According to ML-r²SCAN, Y12Co6Ge (Im-3) has a longitudinal speed of sound of 4.28 km s⁻¹.
According to ML-r2SCAN+U, BaCr2O9TiY2 (Cmmm) has a longitudinal speed of sound of 7.72 km s⁻¹.
At the ML-r²SCAN level, Ge2Pt3RhSc3 (C222) shows a longitudinal speed of sound of 4.76 km s⁻¹.
According to ML-r2SCAN+rVV10, BaZrAs2 (R-3m) has a longitudinal speed of sound of 4.66 km s⁻¹.
According to ML-r²SCAN, B6Ti2V3 (Cmmm) has a longitudinal speed of sound of 10.28 km s⁻¹.
According to ML-r²SCAN, Ga5Se8 (F-43m) has a longitudinal speed of sound of 3.58 km s⁻¹.
According to ML-r²SCAN, LaGa2 (Cmmm) has a longitudinal speed of sound of 4.71 km s⁻¹.
According to ML-r2SCAN+rVV10, GaSe3Sn (R-3) has a longitudinal speed of sound of 3.01 km s⁻¹.